Machine-learning estimates, not calculations

Pm-3n Nb3Te(111) on P6/mmm Li3N(11-20); ML-r²SCAN+rVV10 (remark: this method failed a lab check: work of separation); work of separation per unit area 2.79 J/m^2
film of BiTi8O7(010) (Cmmm) on Y3TaO7(100) (C222_1); ML-r²SCAN+rVV10 (remark: this method failed a lab check: work of separation); work of separation per unit area 1.15 J/m^2
film of NiAl(110) (Pm-3m) on CoGa(110) (Pm-3m); ML-r²SCAN+rVV10; work of separation per unit area 3.86 J/m^2
Pnma NiSi(001) on R-3m CdCl2(0001); ML-r²SCAN+rVV10 (remark: this method failed a lab check: work of separation); work of separation per unit area 0.24 J/m^2
film of AlInAs2(100) (P-4m2) [zincblende (110)] on KMgF3(100) (Pm-3m); ML-r²SCAN+rVV10; work of separation per unit area 0.46 J/m^2
P63/mcm Zr5Ge3(10-10) on I-42m Cu2CdGeSe4(001); ML-r²SCAN+rVV10 (remark: this method failed a lab check: work of separation); work of separation per unit area 2.51 J/m^2
Zn(0001) on NiGe(011) (MnP structure); ML-r²SCAN+rVV10 (remark: this method has passed no lab check, and failed one on pairs that react); interface separation energy 1.57 J/m^2
film of GeTe(100) (Fm-3m) on ZrCoBi(110) (F-43m); ML-r²SCAN+rVV10; work of separation per unit area 1.57 J/m^2
film of V(110) (Im-3m) on Ge(100) (Fd-3m); ML-r²SCAN+rVV10 (remark: this method failed a lab check: work of separation); work of separation per unit area 2.95 J/m^2
Hf(0001) on HfSiO4(101) (zircon structure); ML-r²SCAN+rVV10 (remark: this method failed a lab check: a work of adhesion's change between two substrates); interface separation energy 1.97 J/m^2
film of Pd7Se4(110) (P2_12_12) on MgAu(110) (Pm-3m); ML-r²SCAN+rVV10; work of separation per unit area 2.14 J/m^2
film of Sr2Ru3O10(100) (C2/m) on Rh(100) (Fm-3m); ML-r²SCAN+rVV10; work of separation per unit area 1.92 J/m^2
Pt(111) on W-terminated W2B(001) (CuAl2 structure); ML-r²SCAN+rVV10 (remark: this method has passed no lab check, and failed one on pairs that react); interface separation energy 6.25 J/m^2
Cd(0001) on HfSi2(101) (C49 structure); ML-r²SCAN+rVV10 (remark: this method has passed no lab check, and failed one on pairs that react); interface separation energy 1.48 J/m^2
film of RuTe2(100) (Pa-3) on NaBr(100) (Fm-3m); ML-r²SCAN+rVV10; work of separation per unit area 0.23 J/m^2
P6/mmm VB2(10-11) on Pm-3m BaNbO3(100); ML-r²SCAN+rVV10; work of separation per unit area 2.11 J/m^2
Be(0001) on IrO2(101) (rutile structure); ML-r²SCAN+rVV10 (remark: this method has passed no lab check, and failed one on pairs that react); interface separation energy 4.66 J/m^2
film of BaSnF6(10-10) (R-3) on PrAlO3(01-12) (R-3c); ML-r²SCAN+rVV10; work of separation per unit area 1.29 J/m^2
film of Hf3Te2(001) (I4/mmm) on CuSe2(010) (Pnnm); ML-r²SCAN+rVV10; work of separation per unit area 0.37 J/m^2
Fm-3m Co(110) on P63/mmc CuAlO2(10-10); ML-r²SCAN+rVV10 (remark: this method failed a lab check: work of separation); work of separation per unit area 1.3 J/m^2
film of Al(111) (Fm-3m) on KNdS2(10-14) (R-3m); ML-r²SCAN+rVV10 (remark: this method failed a lab check: work of separation); work of separation per unit area 0.62 J/m^2
film of Ta5B6(010) (Cmmm) on ScB2(10-11) (P6/mmm); ML-r²SCAN+rVV10; work of separation per unit area 4.74 J/m^2
film of TiAl3(112) (I4/mmm) on LaTaO4(001) (P2_1/c); ML-r²SCAN+rVV10 (remark: this method failed a lab check: work of separation); work of separation per unit area 0.87 J/m^2
film of Zr5Si3(10-10) (P6_3/mcm) on K2HgO2(001) (I4/mmm); ML-r²SCAN+rVV10 (remark: this method failed a lab check: work of separation); work of separation per unit area 2.93 J/m^2
film of CuAl2(110) (I4/mcm) on MgCl2(0001) (P-3m1); ML-r²SCAN+rVV10 (remark: this method failed a lab check: work of separation); work of separation per unit area 0.26 J/m^2
Pm-3m CoGa(110) on Im-3m K(110); ML-r²SCAN+rVV10; work of separation per unit area 1.13 J/m^2
film of Nb3Au(110) (Pm-3n) on ZnTe(110) (F-43m); ML-r²SCAN+rVV10 (remark: this method failed a lab check: work of separation); work of separation per unit area 2.2 J/m^2
film of LaMg(110) (Pm-3m) on SiC2N4(110) (Pn-3m); ML-r²SCAN+rVV10 (remark: this method failed a lab check: work of separation); work of separation per unit area 1.58 J/m^2
film of ZrN(100) (Fm-3m) on TaNi3(001) (Pmmn); ML-r²SCAN+rVV10; work of separation per unit area 2.97 J/m^2
film of SmRh(100) (Pm-3m) on Pd3Te2(010) (Cmcm); ML-r²SCAN+rVV10; work of separation per unit area 3.02 J/m^2
La(111) on MoSi2(101) (molybdenum disilicide structure); ML-r²SCAN+rVV10 (remark: this method has passed no lab check, and failed one on pairs that react); interface separation energy 3.15 J/m^2
film of TbHg(111) (Pm-3m) on BaPd(010) (Cmcm); ML-r²SCAN+rVV10; work of separation per unit area 1.39 J/m^2